# Predictions of a model fitted to DFT for materials that may not exist (not calculations)

Calculations on Pd6Zn5 (Immm) with ML-r2SCAN yield a ħω_p,min of 4.78 eV.
Calculations on Ag9Sr2Sb (P4/mmm) with ML-r2SCAN yield an interband ε2 at 1 eV of 37.9.